A fitted model's guesses (not first-principles results)

With ML-r2SCAN, we obtain for the neutral V(Ru) defect in Rh4Ru3Sc (P63/m, No. 176) (under ruthenium-rich conditions) an energy of formation with atoms fixed at their unrelaxed positions of 1.9 eV.